InAs/AlAs0.0625Sb0.9375 on InP(001) / ML-HSE06 + spin-orbit coupling (remark: this method failed a lab check) / electron barrier from the first layer into the second: 1.1 eV
Ag2Ba3Mg4 [C2/m], (100) facet / ML-r²SCAN / work function: 2.5 eV